Zn3HgTe4 (space group P-43m), (100) surface, from the bulk band edges by ML-r2SCAN+rVV10 → ionisation energy 5.10 eV
monolayer BiOCl on Cd(0001) by ML-r2SCAN+rVV10 → unrelaxed W_sep 0.31 J/m^2
AsSbS glass (atomic ratio As:Sb:S = 54:2:44) by an ML model of a learned potential → mass density 3.43 g/cm³
Y–Al–Si–O glass (17.7 at.% Y, 13.1 at.% Al, 7.7 at.% Si and 61.5 at.% O) by an ML model of a learned potential → mass density 3.96 g/cm³
Sr3Ni4Ge2Si2 (space group Immm) by ML-r²SCAN → compression modulus 76 GPa
Al–Si–Hf–Zr–O–N glass (15.7 at.% Al, 14.5 at.% Si, 8.1 at.% Hf, 2 at.% Zr, 33.4 at.% O and 26.3 at.% N) by ML-r2SCAN+rVV10 (remark: a learned potential made the glass) → formation energy -2.34 eV per atom
La-Hf-Pd compound LaHfPd6 (space group Fm-3m) by ML-r2SCAN, quasi-harmonic to first order → r2SCAN-calculated average linear thermal expansivity at room temperature 11.2 10⁻⁶/K
crystalline Zr3Mg–a-HfO2 interface by ML-r²SCAN (remark: a learned potential made the glass) → rigid work of separation 3.45 J/m^2
Ba3Hf2Mo3O16 (space group R-3), (10-10) surface by ML-r²SCAN → E_surf 0.64 J/m^2
MnNiAs (space group P63mc) by ML-r²SCAN → resistivity ρ at 300 K 55 uOhm cm
In0.3125Ga0.6875As0.375Sb0.625/In0.0625Ga0.9375As0.3125Sb0.6875 interface grown on InP(001) by ML-HSE06 + spin-orbit coupling (remark: this method failed a lab check) → conduction band offset ΔEc (positive if lower in In0.3125Ga0.6875As0.375Sb0.625) 0.14 eV
Ta–Sr–O glass (20.5 at.% Ta, 14.2 at.% Sr and 65.3 at.% O) by ML-r2SCAN+rVV10 (remark: a learned potential made the glass) → mass density 6.63 g/cm³
Pnma BaCl2(001) on Pnma NdGaO3(001) by ML-r2SCAN+rVV10 with HSE06 band edges (remark: 4f levels left out) → valence band offset ΔEv (positive if lower in NdGaO3) -0.38 eV
potassium lead zinc oxide K2PbZnO4 (space group Pc) by ML-r²SCAN (remark: without LO-TO splitting) → highest Γ-point phonon frequency 616 1/cm
Zr-Ir-Ga compound Zr2Ir2Ga (space group P4/mbm) by ML-r²SCAN → ΔHf -0.85 eV per atom
Ti15SnO32 (space group P-4m2) by ML-r2SCAN+rVV10, without spin-orbit coupling, over all directions → me* 1.50 m₀
barium tungsten oxide Ba3WO6 (space group C2/m) by ML-r²SCAN → static relative permittivity 30.0
vanadium cadmium nickel oxide V8Cd3NiO24 (space group Ama2) by ML-r²SCAN → direction-averaged phonon thermal conductivity of the isotopically pure crystal at room temperature from the Boltzmann transport equation with r2SCAN 1.12 W m⁻¹ K⁻¹
Ba4CuSbO5F5 (space group I4mm) by ML-r²SCAN → ΔHf -2.97 eV per atom
Ba3Lu–a-HfO2 interface by ML-r²SCAN (remark: a learned potential made the glass) → rigid work of separation 2.73 J/m^2
Fdd2 Ba3P4(010) on F-43m BN(110) by ML-r2SCAN+rVV10 with HSE06 band edges → valence band offset ΔEv (positive if lower in BN) 3.31 eV
Fm-3m CaF2(110) on R3m InSe(0001) by ML-r2SCAN+rVV10 (remark: this method failed a lab check) → work per unit area to separate the interface into two free surfaces 0.25 J/m^2
FeTaSr glass (atomic ratio Fe:Ta:Sr = 71:19:10) by ML-r²SCAN (remark: a learned potential made the glass) → formation energy 0.22 eV per atom
Al12Ge7Te3Au3 (space group Pnma) by ML-r²SCAN → shear modulus 35.9 GPa
Al–Si–Hf–O–N glass (28.9 at.% Al, 10.6 at.% Si, 1.2 at.% Hf, 43.9 at.% O and 15.4 at.% N) by ML-r2SCAN+rVV10 (remark: a learned potential made the glass) → Young's modulus E 165 GPa
Y2IrCuC (space group P4/mmm) by ML-r²SCAN → predicted energy band gap 0.00 eV
Si–Al–Ti–O glass (16.6 at.% Si, 16.6 at.% Al, 2.9 at.% Ti and 63.9 at.% O) by an ML model of a learned potential → mass density 2.51 g/cm³
Cs-Ag-Sn compound CsAgSn2 (space group Fd-3m), (100) facet by ML-r²SCAN → electron work function 2.92 eV
Hg2B2SeS3 (space group P2/m), vacant Se site (VSe) by ML-r2SCAN with HSE06 band edges (remark: further charges may be stable) → (−/0) acceptor level above the valence band 1.63 eV
KTaO3/SrHf0.5Ti0.5O3 interface grown on BaSn0.5Ge0.5O3(001) by an ML model of a dielectric-dependent hybrid + spin-orbit coupling (remark: this method failed a lab check) → conduction band offset ΔEc (positive if lower in KTaO3) 0.95 eV
zirconium tin oxide ZrSn4O10 (space group P-1) by ML-r²SCAN → static relative permittivity 13.9
RuPS (space group P2_1/c), S-site Br (BrS) by ML-HSE (remark: further charges may be stable) → (−/0) acceptor level above the valence band 0.99 eV